Surrogate-model predictions

Task: estimate the estimated HSE06 result for Nb on Hf's site next to interstitial F in monoclinic HfO2 (remark: shallow levels aren't counted).
Answer: E_C − ε(+1/0) 4.79 eV